# Output of a DFT surrogate for known or invented materials (not simulated directly)

compound; symmetry; case; method; remark; result
glassy Ga11Si8As36S45; -; -; an ML model of a learned potential; -; density 3.23 g/cm³
Co (0001) coating on In2O3 (0001) (corundum structure); -; -; ML-r2SCAN+rVV10 with HSE06 band edges; -; electron barrier -0.25 eV
crystalline Fe3MoN4 in contact with amorphous HfO2, with 4.5 interfacial O atoms per nm²; -; -; ML-r2SCAN; "a learned potential made the glass; this method failed a lab check"; effective work function 5.13 eV
orthorhombic Lu2Mg2O5; Cmcm; -; ML-r2SCAN; -; shear modulus 80 GPa
(101) orthorhombic Ru3P4 surface; Pnma; -; ML-r2SCAN+rVV10; -; work function 5.05 eV
trigonal Zr(SO3)2; P-3m1; -; ML-r2SCAN+rVV10; -; mean electron mass 1.10 m_e
orthorhombic PdSi2P3; Imm2; Pd–Si exchange defect, charge: 0; ML-r2SCAN; -; energy to exchange two nearby atoms 1.68 eV
tetragonal SrAg2Ge2; I4/mmm; -; ML-r2SCAN; -; shear modulus 35.5 GPa
tetragonal Pd5CuAg2; I4/mmm; Cu–Pd exchange defect, charge: 0; ML-r2SCAN; -; energy to exchange two nearby atoms -0.04 eV
rhombohedral Sc2HfO; R-3m; -; ML-r2SCAN; -; bulk modulus 108 GPa
monoclinic Rb2PbUSe4; P2/m; -; ML-r2SCAN+rVV10; -; mean electron mass 6.2 m_e
Sm (0001) (P63/mmc) contact to Al2O3 (100) (C2/m); -; -; ML-r2SCAN+rVV10 with HSE06 band edges; "this method failed a lab check; 4f levels left out"; electron barrier 1.27 eV
cubic AlW4Te4S4; F-43m; -; ML-r2SCAN; -; estimated band gap 0.11 eV
monoclinic BaLaSc2CCl7; C2/c; -; ML-r2SCAN+rVV10; -; energy of formation -2.42 eV/atom
(010) orthorhombic CoTeI surface; Pnma; -; ML-r2SCAN+rVV10; -; ionization energy 5.17 eV
Al0.6875Ga0.3125As/In0.4375Al0.4375Ga0.125As0.0625P0.9375 on Al0.1875Ga0.8125P(001); -; -; ML-HSE06+SOC; this method failed a lab check; electron barrier from the first layer into the second -0.06 eV
Zr3Ir on Si(001), with segregated Mg; -; -; ML-r2SCAN with HSE06 band edges; this method failed a lab check; electron barrier 0.25 eV
triclinic Ag6Mo10O33; P-1; Cd-for-Ag substitution; ML-HSE06; further charges may be stable; transition level above valence band (+1/0) 2.43 eV
AlGaAs2 (110) contacted by VB; -; -; ML-r2SCAN with HSE06 band edges; this method failed a lab check; electron barrier 0.73 eV
LaCuOS (001) (P4/nmm) covered by BaGeF6 (11-20) (R-3m); -; -; ML-r2SCAN+rVV10; this method failed a lab check; work of separation 0.43 J/m²
orthorhombic RbBaNbO4; P212121; -; ML-r2SCAN, quasi-harmonic to first order; -; mean linear thermal expansion at 300 K by r2SCAN 16.9 10⁻⁶/K
rhombohedral Sr4Ir3SbO12; R-3m; -; ML-r2SCAN; without LO-TO splitting; top optical phonon 742 cm-1
ZnO (0001) contacted by ZrPt3; -; -; ML-r2SCAN; -; interface energy 0.20 J/m²
monoclinic CsBaNbS4; P21/m; Sr-for-Cs substitution; ML-r2SCAN+rVV10 with HSE06 band edges; further charges may be stable; transition level above valence band (0/-1) 3.34 eV
monoclinic Sc6Ti6Mn3Co3Si2O34; P21/c; -; ML-r2SCAN+U, without spin-orbit coupling, over all directions; -; mean electron mass 8.0 m_e
monoclinic Be3SSe2; Cc; Se monovacancy; ML-HSE06; further charges may be stable; transition level above valence band (0/-1) 3.14 eV
triclinic Pr6ZnCd10Si2Sb16; P-1; -; ML-r2SCAN+rVV10; 4f levels left out; estimated band gap 0.09 eV
NbFeSb (110) (F-43m)/YPtSb (110) (F-43m) interface; -; -; ML-r2SCAN+rVV10 with HSE06 band edges; -; valence offset (film less substrate) -0.79 eV
LuAl3P4; P-43m; Al migration by the vacancy mechanism, charge: 3, path: the easiest; ML-r2SCAN on a learned potential's paths; -; migration barrier 1.42 eV
cubic VCoRuSi; F-43m; -; ML-r2SCAN; -; shear modulus 97 GPa
CaPd2Ge2; I4/mmm; (001) surface; ML-RPBE; -; adsorption energy of O by RPBE -0.95 eV
AlGaAs2 (110) contacted by YAg; -; -; ML-r2SCAN with HSE06 band edges; this method failed a lab check; electron barrier 0.68 eV